# Values estimated by a neural network for known or invented materials

ML-HSE06 run on Tm6PtS12 in R-3 finished: high-frequency dielectric constant ε∞ = 8.8